- MgZr<sub>5</sub>Ni<sub>6</sub> in Immm, #71: ML-r2SCAN optical reflectivity R at 633 nm 45 %
- Y2Zr2N3 in C2/m: ML-r2SCAN optical reflectivity R at 633 nm 45 %